These calculated values have been blurred a little, so none is exact

[approximate HSE06] 4H-SiC in P63mc, empty Si lattice site and a single C vacancy on neighbouring sites (remark: v_Si can rearrange into a lower defect): binding energy (positive if they attract) (v_C(+2) + v_Si(-1) → v_C–v_Si(+1)) = 3.18 eV